ML-r2SCAN+U gives a (11-1)-oriented V2Fe2O7 surface (space group C2/m) (from the bulk band edges) an electron affinity χ of 5.21 eV.